Estimates, from a fitted model

# ML-estimated enthalpy of formation [eV/atom]; ML-estimated thermal conductivity [W/(m K)]; ML-estimated Debye temperature [K]; ML-estimated melting point [kelvins]; ML-estimated highest phonon frequency [cm⁻¹]
Ir3 Tl1 is 0.20 10 189 1644 210
Co2 Fe11 Ni12 is -0.07 110 430 1608 290
Nd1 Zn6 is -0.32 26 349 1205 240
CsZr13 is -0.03 12 235 1776 210
O7 Si1 Yb2 Zn2 is -3.0 3.7 441 1997 880
NiO2 is -0.77 61 472 1279 650
cubic Cd0.365Ga0.453S0.98Te0.02 [No. 216] is -0.9 2.2 255 1351 370
calcium magnesium dioxide is -3.2 14 734 2567 490
cubic Cr1 Ni2 Sn1 [No. 225] is -0.18 17 256 1420 220
Mo4O11.5S0.5 is -1.9 3.2 347 964 1000
In1 Pt2 is -0.49 14 228 1520 200
Au2Se3 is 0.00 1.3 149 763 230
Ga2 H8 Mg1 is 0.00 4.4 273 329 2100
LuVTe4 is -0.76 2.2 165 1325 250
CuSiBiSe2Br5 is -0.64 0.47 140 600 480
F5 Rb1 Zr1 is -3.8 1.4 257 832 620
monoclinic dicobalt trioxide [No. 12] is -1.3 15 576 1747 680
Cu12 In4 S13 is -0.48 1.5 253 1145 340
LiSe is -1.0 1.6 262 896 360
Fe0.95Co0.05Se0.963 is -0.35 3.5 212 1216 280
Mg1 Nb1 Ni4 is -0.27 18 413 1515 350
Cl1 O2 Tl1 is -0.57 1.7 164 661 780
Pd1 V1 is -0.20 36 398 1841 260
As6 Os1 S1 is -0.27 3.7 325 1211 380
iridium sesquiselenide is -0.37 6.8 281 1604 260
Mn1 S1 Se2 Zr1 is -1.3 1.8 225 1455 320
Hg1 N1 Na1 is 0.10 3.8 215 856 510
Al4 Mg3 Ni2 Ti3 Yb2 is -0.38 12 357 1237 360
Co1 Ge1 Sm1 is -0.68 3.1 314 1613 250
Co3 Pt1 is -0.11 71 363 1726 250
In3 Tm5 is -0.51 6.6 191 1587 170
As3 Ca10 H8 P9 is -0.9 3.0 349 1128 1600